tetragonal potassium tetrafluorocobaltate(II) in I4/mmm, tetragonal; ML-r²SCAN+U and HSE06; I_IR of the strongest band: 413 km/mol
cubic HoNi₄Ag in F4̄3m, cubic; ML-r²SCAN; energy of the lowest-lying plasmon: 9 eV
Cs2Ba3TiTe2O8 in C2221; ML-r²SCAN; effective mass of holes in the c direction: 1.9 mₑ
P-31c Ti3O(0001) on Fm-3m K2O(110), fit 2; ML-r²SCAN+rVV10; potential step due to the interface dipole: 4.2 eV